Machine-learning estimates, not calculations

[surrogate HSE06] monoclinic ZrO2, Ca_Zr-Mg_Zr complex (remark: shallow levels aren't counted): 0/-2 level, VBM-referenced = 1.33 eV
[ML-HSE06] zircon (ZrSiO4), nearest-neighbor pair of a vacancy on the Si site and Na in place of one Si atom: neutral binding energy = 2.39 eV
[ML-estimated r2SCAN] YOF (R-3m), Ru(i) with charge 0, rhombohedral: rate-limiting migration barrier = 1.94 eV
[ML-predicted HSE06] HfZrO4 (Pc), 1NN complex of Zn substituting for Hf with one Ca atom in place of a host Zr atom, an ordered alloy (remark: shallow levels aren't counted): transition level above valence band (+1/0) = 0.53 eV
[ML-estimated HSE06] rock-salt MgO, complex of arsenic replacing an oxygen atom and an extra, interstitial cobalt atom (remark: shallow levels aren't counted): E(+3/+2) − E_VBM = 1.33 eV
[ML-HSE06] wurtzite ZnO, Cl at a site normally held by O directly beside a single Mg atom replacing Zn: binding energy (positive if they attract) (Cl_O(+1) + Mg_Zn(0) → Cl_O–Mg_Zn(+1)) = -0.11 eV
[ML-HSE06] hexagonal La2O3, Al_La-C_La complex (remark: shallow levels aren't counted): location of ε(-5/-6) above the valence band edge = 5.15 eV
[ML-predicted HSE06] cubic In2O3, Si on In's site next to interstitial H: stabilization energy of the pair in Si_In(+1) + H_i(+1) → Si_In–H_i(+2) = 0.3 eV
[ML-predicted HSE06] 2H-WSe2, 1NN complex of one Co atom in an interstitial position with a single N interstitial: neutral binding energy = 1.37 eV
[ML-predicted HSE06] zinc-blende GaAs (F-43m), nearest-neighbour pair of the Ba_Ga substitutional defect and substitutional N on the As site: fixed-charge binding energy for Ba_Ga(0) + N_As(0) → Ba_Ga–N_As(0) = 1.02 eV
[ML-HSE06] rutile GeO2, complex of a Cl_O substitution and substitutional P on the Ge sublattice (remark: shallow levels aren't counted): position of the +2/0 level above the VBM = 2.92 eV
[ML-estimated HSE06] diamond (C), Lu at a C site paired with Mg at a C site: binding energy of the pair in charge state -2 = 2.99 eV
[ML-HSE06] AlN, -5 state of Al-site Li with an adjacent Al vacancy, wurtzite: hopping barrier for long-range diffusion = 2.12 eV
[ML-r2SCAN] Si2N2O (Cmc21), Mn migration by the interstitial mechanism, orthorhombic, charge +1: migration barrier = 0.34 eV
[estimated HSE06] α-Al2O3, Re atom occupying an Al site next to a H atom at an interstitial site: complex binding energy, Re_Al(+2) + H_i(+1) → Re_Al–H_i(+3) = -0.71 eV
[ML-estimated HSE06] rhombohedral LaAlO3, Sr_La-Fe_i pair: energy released by the reaction Sr_La(-1) + Fe_i(+2) → Sr_La–Fe_i(+1) = 0.55 eV